# Values estimated by a neural network for real and hypothetical materials (not simulated directly)

According to ML-r2SCAN+rVV10, CaCl6Pt (R-3m) has a hole mass of 2.72 m_e.
According to ML-HSE06, Ag8Co3Sr8 (C2/m) has an estimated band gap of 0.00 eV.